Q: What does ML-r2SCAN give for In₃Nb₂(107) (space group I4/mmm)?
A: The work function is 4.21 eV.

Q: What does ML-HSE06 with spin–orbit coupling give for the MgS₀.₉₃₇₅Se₀.₀₆₂₅/Zn₀.₆₈₇₅Mg₀.₃₁₂₅Se₀.₆₂₅Te₀.₃₇₅ heterojunction, (110) orientation, at the in-plane lattice constant of GaAs (remark: this method failed a lab check)?
A: The electron barrier from the first layer into the second is -0.27 eV.

Q: What does ML-r2SCAN+rVV10 give for BaEu2NBr3 (space group P4/mmm)?
A: The predicted band gap is 0.00 eV.

Task: estimate the ML-r2SCAN+U result for Cr₂Na₄O₈PrTl (space group P1) (remark: without LO-TO splitting).
Answer: top optical phonon 630 cm-1